Estimated by a model fitted to DFT

ML-r²SCAN+rVV10 predicts that Im-3m Mo(100)/Pbam Ti9Se2(100) has a work of separation of 5.31 J/m².
ML-r²SCAN+rVV10 gives Fm-3m Pb(100)/I4/mmm Pt2Si(101) a work of separation of 1.86 J/m².
ML-r²SCAN+rVV10 predicts that P-31c Ti3O(10-10) on P4/mbm Hf3Si2(100) has a work of separation of 3.4 J/m².
ML-r²SCAN+rVV10 gives Sc(0001) on Mo5Si3(101) (W5Si3 structure) (remark: this method has passed no lab check, and failed one on pairs that react) a work of separation of 3.99 J/m².
ML-r²SCAN+rVV10 gives I41/a BaMoO4(001) on I-42d ZnSiAs2(100) a work of separation of 0.35 J/m².
ML-r²SCAN+rVV10 gives Cmc21 Ca3Ti2O7(110) on R-3 NaBiO3(0001) a work of separation of 0.68 J/m².
ML-r²SCAN+rVV10 predicts that the CuAu(101)/W5Si3(101) (W5Si3 structure) interface (remark: this method has passed no lab check, and failed one on pairs that react) has a work of separation of 3.16 J/m².
ML-r²SCAN+rVV10 predicts that P4/mmm TaRu(101)/Cmcm ScGe(111) has a work of separation of 3.19 J/m².